Machine-learning estimates for known or invented materials (not first-principles results).

We ran ML-r2SCAN+U and HSE06 on KV3Si6O17 (space group C2/m) and found that its infrared intensity IIR of the strongest IR-active phonon is 3418 km/mol. When ZnAlB3O7 (space group Cmme) is calculated with ML-r2SCAN meta-GGA, the transverse sound velocity is 5.76 km/s.